Surrogate-model predictions

With ML-r2SCAN+rVV10, we obtain for Immm Nb3B4(001) on R-3m RbTmO2(10-14) (remark: this method failed a lab check: work of separation) an ideal work of separation (W$_{sep}$) of 1.99 J/m2.
With ML-r2SCAN+rVV10, we obtain for Pm-3m MgAu(110) on Pm-3m LaPb3(110) an ideal work of separation (W$_{sep}$) of 1.33 J/m2.